To the reader: each result here is what a machine-learned model estimates the named functional would give, not a calculation or measurement. Some random noise has been added.

For the interface segregation energy (lowest-energy interface site minus semiconductor bulk site) for the Co interstitial sitting between the HfN film and the Si(001) surface (remark: an idealized interface), the surrogate r2SCAN value is -2.1 eV.
The entry for substitutional Bi on the Ge site at the interface that Ge(001) forms with NiSi (remark: an idealized interface) records the surrogate r2SCAN dopant segregation energy (best interface site relative to the semiconductor interior, negative if the interface is preferred) as -1.6 eV.
In surrogate r2SCAN, the interfacial dopant segregation energy associated with a-Hf2La2O7 on Si(001) with C at an interstitial site at the interface (remark: an idealized interface; a learned potential made the glass) is 0.28 eV.
In the surrogate r2SCAN description of N at an interstitial site at the junction of PtGe (MnP type) and Si(111) (remark: an idealized interface), the interfacial dopant segregation energy is -0.40 eV.
We report the surrogate r2SCAN segregation energy (final minus initial energy as the dopant leaves the semiconductor interior for the best interface site) for one Ni atom in an interstitial position located at the SiGe(110)/Sc boundary (remark: an idealized interface) as -1.21 eV.
The value we adopt for the surrogate r2SCAN segregation energy (negative when the best interface site is more stable than a site inside the semiconductor) of one Se atom in place of a host Si atom at the ScGa3/Si(110) interface (remark: an idealized interface) is about -3.0 eV.
Checked the surrogate r2SCAN energy of segregation (dopant at the optimal interface site minus dopant in the semiconductor) for interstitial Ni at an interface site in the Mo3Ge/Ge(110) stack (remark: an idealized interface) and got -1.5 eV.
In the surrogate r2SCAN description of one Sc atom in an interstitial position at the interface of PtSi on SiGe(110) (remark: an idealized interface), the segregation energy (negative when the best interface site is more stable than a site inside the semiconductor) is -3.0 eV.
Surrogate r2SCAN bulk-to-interface segregation energy for C substituting for Si at the buried interface of Au2Ga (relaxed from COD 1510410)-covered Si(110) (remark: an idealized interface): about -0.5 eV.
For the interfacial segregation energy for the Ti interstitial placed at the Pb-on-Ge(001) interface (remark: an idealized interface), the surrogate r2SCAN value is -1.55 eV.
The dopant segregation energy (positive if the dopant prefers the semiconductor interior to every interface site) for an interstitial O atom at the buried interface of Yb-covered Si(111) (remark: an idealized interface), according to surrogate r2SCAN, is about -2.48 eV.
We consider the S_Si substitutional defect at the interface that Si(001) forms with TaPt2 (remark: an idealized interface), for which the surrogate r2SCAN segregation energy is -2.1 eV.
We report the surrogate r2SCAN minimum segregation energy (interface minus semiconductor interior, at the most favourable site) for the RhSn (relaxed from COD 1538742)/Si(111) heterointerface hosting the Pd_i defect (remark: an idealized interface) as -1.49 eV.
Going by surrogate r2SCAN, the segregation energy (best interface site versus semiconductor bulk, negative values favour pile-up) for interstitial N at the interface of Ge(001) with an overlayer of Nb5Si3 (remark: an idealized interface) should be -1.8 eV.
